Estimated by a model fitted to DFT

According to surrogate HSE06, P on the Hf sublattice and Zr at a site normally held by Hf side by side in monoclinic HfO2 (P21/c) (remark: shallow levels aren't counted) has a -1/-3 thermodynamic level below the CBM of 0.65 eV.